Estimates, from a fitted model

For each compound: ML-estimated Debye temperature θ_D [K]; ML-estimated average volume per atom [Å³/atom]
ErCrSb3 (erbium chromium antimonide) 221 23.6